Rough figures, taken from calculations and perturbed at random

formula	symmetry	system	functional	ε(+1/0) referenced to the valence band edge [eV]
diamond cubic Si	Fd-3m	nearest-neighbor pair of a Sn atom occupying a Si site and Se at a Si site	approximate HSE06	1.22